Formula & Space group & Method & Lowest plasma frequency ω$_{p}$ [eV] \\
\hline
AuSnIrS$_{3}$ & Cmcm, no. 63 & ML-r2SCAN & 1.14 \\
NiVGaC & P-3m1 & ML-r2SCAN & 1.71 \\
YPd4Cu6Au2 & Immm & ML-r2SCAN & 3.98 \\
Ca$_{3}$Cr$_{2}$Ga$_{9}$ & Immm, no. 71 & ML-r2SCAN & 2.06 \\
Sr4AgN & P21/c & ML-r2SCAN & 1.61 \\
Sc6PtNi2 & Pnna & ML-r2SCAN & 1.31 \\
Mn$_{2}$Pt$_{9}$Ag & P4/mmm, no. 123 & ML-r2SCAN & 4.34 \\
Ba$_{5}$IrAl$_{2}$ & C2/c, no. 15 & ML-r2SCAN & 1.21 \\
Ho8Sc8Sn3Ge3Te12 & I4mm & ML-r2SCAN+rVV10 & 1.64 \\
CaMg$_{5}$Ag$_{2}$ & Immm, no. 71 & ML-r2SCAN & 5.75 \\
Sc$_{3}$MoAg$_{2}$ & Cmmm, no. 65 & ML-r2SCAN & 3.31 \\
Ti$_{4}$CuSi$_{4}$Ir & P-31m, no. 162 & ML-r2SCAN & 2.22 \\